- rhombohedral Ga2O3(01-12) contacted by Pt3Ge(112): ML-r2SCAN+rVV10 with HSE06 band edges (remark: this method failed a lab check) electron barrier 1.5 eV
- Sn2Ge (Amm2, no. 38): ML-r²SCAN formation energy 0.1 eV/atom
- Sr3MnN3 (Cmcm): ML-r²SCAN mean lattice thermal conductivity with one isotope of each element at 300 K by the Boltzmann equation in r2SCAN 4 W/(m K)
- Cr (Im-3m, no. 229), dilute limit of Nb doping: ML-r²SCAN heat of solution from its element 0.8 eV
- Cr3C(001) on a CuAl2(110) substrate: ML-r2SCAN+rVV10 (remark: this method failed a lab check) work of separation 4.4 J/m²
- AcOCl (P4/nmm, no. 129): ML-r²SCAN (remark: without LO-TO splitting) highest zone-center phonon 430 cm-1
- NiIn2S4 (P-3m1), (0001) surface, from the bulk band edges: ML-r2SCAN+rVV10 ionization potential 4.9 eV
- BaBi3O4SeCl (001) surface (P4/nmm, no. 129), from the bulk band edges: ML-HSE ionization potential 5.6 eV
- Hf3TiN5 (R-3, no. 148): ML-r²SCAN estimated band gap 0.0 eV
- InxAl1−xAs (x = 0.0625)–In0.875Ga0.125As0.5625P0.4375 heterointerface, coherently strained to (001)-oriented InP: ML-HSE06 + SOC (remark: this method failed a lab check) hole barrier from the first layer into the second -0.2 eV
- HgxZn1−xSe (x = 0.375)–InP heterointerface, coherently strained to (001)-oriented Hg0.5625Mg0.4375S: ML-HSE06 + SOC (remark: this method failed a lab check) hole barrier from the first layer into the second -0.1 eV
- non-crystalline Ba26Se74: ML-r2SCAN+rVV10 (remark: a learned potential made the glass) formation energy -0.8 eV/atom